# Values estimated by a neural network for real and hypothetical materials (not calculations)

We ran ML-r2SCAN on Au2Ni3Zn18N (space group No. 14) and found that its shear elastic modulus is 43.5 GPa.